Estimates for ideal, clean interfaces

Ti$_{3}$AlC$_{2}$(0001) (P6$_{3}$/mmc) deposited on Ba$_{2}$ZnN$_{2}$(001) (I4/mmm) by ML-predicted r2SCAN+rVV10 (remark: this method failed a lab check: work of separation) → work of separation 1.09 J m-2
CrI$_{3}$(0001) (R-3) deposited on InSe(0001) (R3m) by ML-predicted r2SCAN+rVV10 → work of separation 0.25 J m-2
RbAu(110) (Pm-3m) deposited on B(11-20) (R-3m) by ML-predicted r2SCAN+rVV10 → work of separation 1.32 J m-2
AlInP$_{2}$(001) (P-4m2) [zincblende (100)] deposited on MgS(100) (Fm-3m) by ML-predicted r2SCAN+rVV10 → work of separation 0.45 J m-2
ZrSi$_{2}$(010) (Cmcm) deposited on LaRu$_{2}$(110) (Fd-3m) by ML-predicted r2SCAN+rVV10 → work of separation 4.79 J m-2
AlNbO$_{4}$(110) (C2/m) deposited on LaAlO$_{3}$(11-20) (R-3c) by ML-predicted r2SCAN+rVV10 → work of separation 1.92 J m-2
Ni(001) on a ruthenium diboride-type RuB$_{2}$(210) substrate by ML-predicted r2SCAN+rVV10 (remark: this method has passed no lab check, and failed one on pairs that react) → work of separation 4.1 J m-2
Tl(0001) on a Sn-terminated orthorhombic perovskite-type CaSnO$_{3}$(010) substrate by ML-predicted r2SCAN+rVV10 (remark: this method failed a lab check: a work of adhesion's change between two substrates) → work of separation 0.91 J m-2
TbMg(100) (Pm-3m) deposited on MoO$_{3}$(100) (Pnma) by ML-predicted r2SCAN+rVV10 (remark: this method failed a lab check: work of separation) → work of separation 5.35 J m-2
TiIr$_{3}$(110) (Pm-3m) deposited on Ca$_{3}$WO$_{6}$(010) (P2$_{1}$/c) by ML-predicted r2SCAN+rVV10 (remark: this method failed a lab check: work of separation) → work of separation 2.4 J m-2
Au(100) (Fm-3m) deposited on MoB$_{2}$(10-11) (R-3m) by ML-predicted r2SCAN+rVV10 → work of separation 3.18 J m-2
SrGeTeO$_{6}$(0001) (P312) deposited on K$_{2}$Te(111) (Fm-3m) by ML-predicted r2SCAN+rVV10 → work of separation 1.03 J m-2
LuMg(100) (Pm-3m) deposited on CsCl(100) (Pm-3m) by ML-predicted r2SCAN+rVV10 (remark: this method failed a lab check: work of separation) → work of separation 0.64 J m-2
I4/mcm Ta2Ni(110) on Pmmn TaNi3(100) by ML-predicted r2SCAN+rVV10 → work of separation 5.5 J m-2
F-43m HoAuSn(110) on P-31m CdAs2O6(10-10) by ML-predicted r2SCAN+rVV10 → work of separation 3.01 J m-2
Zn(0001) on an Y-terminated aluminium diboride-type YB$_{2}$(11−21) substrate by ML-predicted r2SCAN+rVV10 (remark: this method has passed no lab check, and failed one on pairs that react) → work of separation 1.78 J m-2